Compound & Space group & Method & Result \\
\hline
K₂AlSnSe₄ & P2/m, no. 10 & ML-r2SCAN+rVV10 & ΔEf -1.0 eV per atom \\
monolayer Bi₂Te₃ on a Fe(110) electrode & - & ML-r2SCAN+rVV10 & rigid work of separation 2.3 J m⁻² \\